Surrogate-model predictions

{"formula": "fluorite CaF2", "case": "Y-on-Ca substitution and an extra Be atom between lattice sites side by side", "xc": "ML-HSE06", "remark": "shallow levels aren't counted", "depth of the +3/+1 level below the CBM [eV]": 3.54}
{"formula": "cubic Y2O3", "sg": "Ia-3", "case": "single Cl atom replacing O and Ta on the Y sublattice side by side", "xc": "ML-estimated HSE06", "remark": "shallow levels aren't counted", "ε(0/-1) referenced to the valence band edge [eV]": 5.08}
{"formula": "In2O3", "case": "Pd(i) in charge state +1, bixbyite", "xc": "estimated HSE06", "migration barrier [eV]": 0.77}
{"formula": "4H-SiC", "case": "F on the C sublattice with B substituting for Si as its nearest neighbour", "xc": "ML-predicted HSE06", "fixed-charge binding energy for B_Si(-1) + F_C(+3) → B_Si–F_C(+2) [eV]": 3.14}
{"formula": "rutile SnO2", "case": "magnesium atom occupying a tin site paired with niobium on the tin site", "xc": "ML-estimated HSE06", "remark": "shallow levels aren't counted", "thermodynamic 0/-1 level above the valence band [eV]": 0.82}
{"formula": "cubic BAs", "case": "N_As-W_B complex", "xc": "ML-HSE06", "binding energy (positive if they attract) (Fermi level at the valence band's top) [eV]": 0.97}
{"formula": "bixbyite Sc2O3", "case": "mobile interstitial S with charge -2", "xc": "surrogate HSE06", "long-range migration barrier [eV]": 1.93}
{"formula": "Ga2O3", "sg": "C2/m", "case": "Br migration by the vacancy mechanism, β-phase, on O's site, paired with a vacancy of O, charge +3", "xc": "ML-r2SCAN", "rate-limiting migration barrier [eV]": 2.13}
{"formula": "theta-Al2O3", "case": "Ge_Al-Re_Al complex", "xc": "ML-HSE06", "binding energy when E_F lies at the valence band's top [eV]": -1.04}
{"formula": "monoclinic HfO2", "sg": "P21/c", "case": "As_Hf-F_i pair", "xc": "estimated HSE06", "reaction energy gain for As_Hf(-1) + F_i(-1) → As_Hf–F_i(-2) [eV]": 0.17}
{"formula": "wurtzite AlN", "sg": "P63mc", "case": "complex of substitutional Sc on the Al sublattice and substitutional Sn on the Al sublattice", "xc": "ML-HSE06", "energy released by the reaction Sc_Al(0) + Sn_Al(+1) → Sc_Al–Sn_Al(+1) [eV]": -0.02}
{"formula": "cubic CeO2", "case": "N_i interstitial beside a Mg_Ce substitution", "xc": "estimated HSE06", "remark": "shallow levels aren't counted", "position of the -2/-3 level above the VBM [eV]": 2.71}
{"formula": "GaAs", "sg": "F-43m", "case": "S hopping via vacancies, zinc-blende, on As's site, paired with a vacancy of As, charge -1", "xc": "ML-r2SCAN", "long-range migration barrier [eV]": 2.62}
{"formula": "bulk 2H-MoS2", "case": "Nb_Mo-O_i pair", "xc": "ML-HSE06", "binding energy (positive if they attract) (Fermi level at the valence band's top) [eV]": 0.08}
{"formula": "wurtzite GaN", "sg": "P63mc", "case": "complex of the K interstitial and In substituting for Ga at nearest-neighbour separation", "xc": "ML-HSE06", "neutral-state association energy [eV]": 0.08}
{"formula": "diamond cubic Si", "case": "Zn_Si substitution beside Ag substituting for Si", "xc": "estimated HSE06", "remark": "shallow levels aren't counted", "+1/0 level, VBM-referenced [eV]": 0.09}
{"formula": "wurtzite ZnO", "sg": "P63mc", "case": "Cl atom occupying an O site next to interstitial N", "xc": "ML-estimated HSE06", "energy released by the reaction Cl_O(+1) + N_i(-1) → Cl_O–N_i(0) [eV]": 0.59}
{"formula": "h-BN", "sg": "P63/mmc", "case": "B on N's site next to interstitial F", "xc": "estimated HSE06", "equilibrium binding energy at the conduction band's bottom [eV]": -0.66}
{"formula": "hexagonal La2O3", "case": "Hf_La-Cr_i pair", "xc": "ML-predicted HSE06", "remark": "shallow levels aren't counted", "+3/+2 ionization level above the VBM [eV]": 2.81}
{"formula": "monoclinic ZrO2", "case": "O vacancy beside Mo in place of one Zr atom", "xc": "ML-estimated HSE06", "remark": "shallow levels aren't counted", "transition level for +2/+1 relative to the VBM [eV]": 3.45}
{"formula": "beta-Si3N4", "sg": "P63/m", "case": "P_Si-Li_i complex", "xc": "surrogate HSE06", "remark": "shallow levels aren't counted", "+2/0 thermodynamic level (from VBM) [eV]": 2.83}
{"formula": "germanium", "case": "single K interstitial in the first coordination shell of Ba at a site normally held by Ge", "xc": "ML-predicted HSE06", "binding energy (positive if they attract) (Ba_Ge(0) + K_i(+1) → Ba_Ge–K_i(+1)) [eV]": 0.52}
{"formula": "HfZrO4", "sg": "Pc", "case": "La on the Zr sublattice immediately neighbouring a single Mg atom replacing Zr, an ordered alloy", "xc": "surrogate HSE06", "binding energy (positive if they attract) (La_Zr(0) + Mg_Zr(+1) → La_Zr–Mg_Zr(+1)) [eV]": 1.11}
{"formula": "zinc-blende CdTe", "case": "Ti in interstitial configuration in charge state +2", "xc": "ML-predicted r2SCAN", "migration barrier [eV]": 1.06}